- MgAl2Se4 in I-4: ML-HSE06 with spin-orbit coupling where it matters, averaged at 300 K, over all directions mean hole mass in HSE06 1.91 mₑ
- KLi3La4O8 in P1: ML-r2SCAN meta-GGA hole mass 3.8 m_e
- C20H28N2O4 in P-1: ML-r2SCAN+rVV10 hole mass 9.7 m_e
- Sc2(CN2)3 in R32: ML-r2SCAN, averaged at 300 K, over all directions mean hole mass 2.38 mₑ
- Na2ScAsSe4 in P2/m: ML-r2SCAN meta-GGA hole mass 0.67 m_e
- Ba2Ca2CO9 in Cmcm: ML-r2SCAN meta-GGA hole mass 4.5 m_e
- SrBiBSe4 in C2/m: ML-r2SCAN+rVV10 hole mass 0.64 m_e
- LiBaBi in Pnma, carriers: both: ML-HSE06 with spin-orbit coupling where it matters, averaged at 300 K, over all directions mean hole mass in HSE06 0.273 mₑ
- In7Te10 in R32: ML-r2SCAN+rVV10 hole mass 3.08 m_e
- Au2(Se6)(AsF6)2 in P-1: ML-r2SCAN+rVV10 hole mass 4.2 m_e
- BaLaCuRuO6 in I-4: ML-r2SCAN+U hole mass 2.29 m_e
- Sr3Hf2VO9 in P-3m1: ML-r2SCAN+U hole mass 5.1 m_e
- B2S2BrCl in Cm: ML-r2SCAN+rVV10 hole mass 1.74 m_e
- Mg2O(CN2) in P4/mmm: ML-r2SCAN+rVV10 hole mass 1.25 m_e
- RaNdFe2O5 in P4/mmm: ML-r2SCAN+U hole mass 2.13 m_e
- C16H11N3 in R32: ML-r2SCAN+rVV10 hole mass 6.8 m_e